Calculated results with some random noise added

At the approximate hybrid DFT (HSE06) level, a nearest-neighbor C_N–Li_Ga pair in GaN (remark: C_N–Li_Ga(+3) can rearrange into a lower defect; C_N–Li_Ga can rearrange into a lower defect; the host may rearrange around C_N(+3)) shows a pairing energy (positive = bound) for (C_N–Li_Ga)[3+] formed from C_N[3+] + Li_Ga[0] of 5.5 eV.

At the approximate hybrid DFT (HSE06) level, Si on Al's site next to a vacancy of N in wurtzite AlN in P63mc shows a pairing energy (positive = bound) for (Si_Al–V_N)[0] formed from Si_Al[+] + V_N[−] of 1.72 eV.

According to approximate hybrid DFT (HSE06), a nearest-neighbor Lu_Hf–Ti_Hf pair in monoclinic HfO2 has a pairing energy (positive = bound) for (Lu_Hf–Ti_Hf)[2+] formed from Lu_Hf[+] + Ti_Hf[+] of -0.16 eV.

At the approximate hybrid DFT (HSE06) level, a nearest-neighbor C_i–O_i pair in 4H-SiC shows a pairing energy (positive = bound) for neutral pair from neutral constituents of 1.97 eV.